| Formula | Symmetry | Functional | Mean interband ε″ (800–2500 nm) |
|---|---|---|---|
| tetragonal Mg₂LiBi | #123 | ML-r2SCAN | 20.4 |